Machine-learning estimates, not calculations

{"compound": "monoclinic HfO2", "system": "sodium substituting for hafnium paired with an oxygen atom at an interstitial site", "method": "ML-HSE06", "binding energy associated with Na_Hf(-1) + O_i(0) → Na_Hf–O_i(-1) [eV]": 1.53}